Q: What does ML-r2SCAN give for a (001)-oriented surface of CaCuSF in P4/nmm?
A: The surface energy σ is 0.79 J/m^2.

Q: What does ML-r2SCAN+rVV10 give for a (100)-oriented surface of Sc3Zr3MnBi2 in Amm2?
A: The surface energy σ is 1.32 J/m^2.

Task: estimate the ML-r2SCAN result for a (331)-oriented surface of cubic Ca2Si.
Answer: surface energy σ 0.73 J/m^2

Q: What does ML-r2SCAN give for a (21-31)-oriented surface of Pb2Te3 in R-3m?
A: The surface energy σ is 0.19 J/m^2.

Q: What does ML-r2SCAN+rVV10 give for the (01-11) surface of La6Th2Os3W6N11 in P-3m1?
A: The surface energy σ is 1.97 J/m^2.

Task: estimate the ML-r2SCAN result for a (210)-oriented surface of LiBr in Fm-3m.
Answer: surface energy σ 0.22 J/m^2

Task: estimate the ML-r2SCAN result for a (001)-oriented surface of Ga8Sn in I4/mmm.
Answer: surface energy σ 0.42 J/m^2

Q: What does ML-r2SCAN+rVV10 give for a (103)-oriented surface of Mg3BeTe4 in I-42m?
A: The surface energy σ is 0.57 J/m^2.

Task: estimate the ML-r2SCAN result for a (103)-oriented surface of YPd8Cu4 in I4/mmm.
Answer: surface energy σ 1.64 J/m^2

Task: estimate the ML-r2SCAN+rVV10 result for a (10-11)-oriented surface of Ag2Pb in P-3m1.
Answer: surface energy σ 0.75 J/m^2

Q: What does ML-r2SCAN give for a (101)-oriented surface of Zn4Si8O17(BO3)2 in P1?
A: The surface energy σ is 0.99 J/m^2.

Task: estimate the ML-r2SCAN result for a (22-3)-oriented surface of AlHSe2 in Cc.
Answer: surface energy σ 0.26 J/m^2